Estimates, from a fitted model

ML-estimated volume per atom [Å³]:
Li8Er7Si10: 18.09
Tb₃Ga₅Se₁₂: 24.9
Cs₃BN₂: 27.7
trigonal HfP₂O₆F₂ (P3̄m1): 13.70
GdCuGe₂: 18.46
EuCdSi: 24.6
Na₁₂H₂₀Cl₈N₂Ni₃O₂: 14.16
GdP₃H₅NO₁₀: 10.97
RbHI₂F₁₂: 15.65
Hf₂H₁₅C₂N₉O₇: 9.74
F₇H₈AgAs₅O₃: 13.08
Cd0.9Ca0.1F2: 13.16
Eu2TeO4: 15.78
K₂SrCoTa₂S₈: 24.1
hexagonal TiNa₂Ge₃O₉ (P6₃/m): 12.56
K₃Gd₂Zn₁₂As₁₁: 22.2
SrMn₄Cu₃O₁₂: 9.63
hexagonal Sr₃MnSb₂O₉ (P6₃/mmc): 13.28
cobalt oxyfluoride (CoOF): 10.49
LaVTeO₆: 14.45
CsScNiAs₂O₈: 15.27
LiScPd₂O₄: 10.97
triclinic NaRbH₄S₂N₂O₆ (P1̄): 12.31
Sb₁₀H₆PtO₃₀: 11.03
FeIO: 21.1
SiGeO3: 14.06
KRbH4S2N2O6: 13.01
triclinic Rb₂ZnCr₄H₄S₁₆ (P1̄): 21.4
Dy₆CoTe₂: 26.1
Ba2Ca2SbBiO: 30.5
Ca4ScMoO8: 12.83
Rh₂WO₆: 10.73